Machine-learning estimates, not calculations

Crystal  System  Theory  Remark  E(−1/−3) - E_VBM [eV]
ferroelectric orthorhombic hafnia  complex of hydrogen in an interstitial position and a calcium atom occupying a hafnium lattice site  estimated hybrid DFT (HSE06)  shallow levels aren't counted  4.31